Wherever a method is named below, the value is a machine-learned estimate of what it would give, not a calculation or measurement. Some random noise has been added.

In estimated r2SCAN, the segregation energy per dopant atom associated with the aluminum interstitial at the interface that Ge(100) forms with Ga (remark: an idealized interface) is -3.06 eV.
Estimated r2SCAN | germanium at a site normally held by Si at the interface of YB₂ on Si(111) (remark: an idealized interface) | bulk-to-interface segregation energy | about -0.1 eV
The segregation energy (negative when the best interface site is more stable than a site inside the semiconductor) that estimated r2SCAN assigns to a substitutional gallium atom at the buried interface of TaC (rock salt)-covered Ge(110) (remark: an idealized interface) is -0.22 eV.
Q: What is the estimated r2SCAN segregation energy per dopant atom for Hf₄CuSi₄ on Si(100) with tellurium at a site normally held by Si at the interface (remark: an idealized interface)? A: -2.14 eV.
The value we adopt for the estimated r2SCAN interface segregation energy (lowest-energy interface site minus semiconductor bulk site) of substitutional boron on the Si site in the interfacial region of Ti₂In₅ (relaxed from COD 7222709)/Si(111) (remark: an idealized interface) is -1.05 eV.
According to estimated r2SCAN, the segregation energy (energy change on moving the dopant from inside the semiconductor to its most stable interface site) for the Ti₃Rh₅/Si(110) interface with the F_i defect (remark: an idealized interface) equals about -1.9 eV.
Within the estimated r2SCAN approximation, the interface segregation energy (lowest-energy interface site minus semiconductor bulk site) for substitutional magnesium on the Si site at the interface of Si(100) with an overlayer of Y₀.₈Al₀.₂O₁.₅ (remark: an idealized interface; a learned potential made the glass) takes the value about -0.8 eV.
The estimated r2SCAN number for the segregation energy per dopant atom of an interstitial oxygen atom at the interface between Bi (arsenic type) and Si(111) (remark: an idealized interface) is -0.64 eV.
Estimated r2SCAN | substitutional antimony at the boundary between Si(100) and a film of Rh₂Sb (relaxed from COD 7222905) (remark: an idealized interface) | best-site segregation energy | -0.6 eV
Method: estimated r2SCAN; property: dopant segregation energy (best interface site relative to the semiconductor interior, negative if the interface is preferred); structure: the iron interstitial where Y₅Ge₃ meets Si(111) (remark: an idealized interface); value: -2.3 eV.
Q: What is the estimated r2SCAN minimum segregation energy (interface minus semiconductor interior, at the most favourable site) for Co on Si(100) with one titanium atom in an interstitial position at the interface (remark: an idealized interface)? A: -1.27 eV.
